Estimates, from a fitted model

# ML-estimated formation energy [eV per atom]; ML-estimated fusion temperature [K]; ML-estimated heat conductivity [W/(m K)]
Bi2Se0.75O2.25 = -1.07, 1130, 1.0
PdPb = -0.36, 965, 32
Li3AsSe4 = -0.81, 823, 1.9
Zr2C (dizirconium carbide) = -0.82, 2531, 33
AlCr5 = -0.05, 1759, 16
Ge2S [C2/m] = -0.23, 858, 5.4
GeW2Se6 = -0.49, 1315, 5.4
Rb3InBr6 [P42/m] = -1.67, 813, 0.54
Al3Gd0.78Y0.22 = -0.46, 1615, 20
RhSF = -1.14, 1226, 9
HoN4 = -0.31, 1105, 6.7
Nd2EuZnO5 = -3.24, 2008, 2.3
YBe2 = -0.13, 1602, 25
KEuI4 = -1.56, 790, 0.74
Rb2Mn2Te13O29 = -1.32, 947, 1.2
CeGe2O6 [C2/m] = -2.52, 1577, 6.2
Te3Si2Bi3I11 = -0.38, 646, 0.37
Rb3SnBH10 = -0.26, 602, 1.1
ZrZnN2 = -1.17, 1996, 7.4
TiAlRh2 = -0.97, 2082, 22
CrSn3Zn2O8 [P21/c] = -1.89, 1540, 2.2
GdEu2 = -0.07, 1145, 2.7
PF4 = -2.49, 209, 1.9
Pd3Se4 = -0.31, 998, 7.7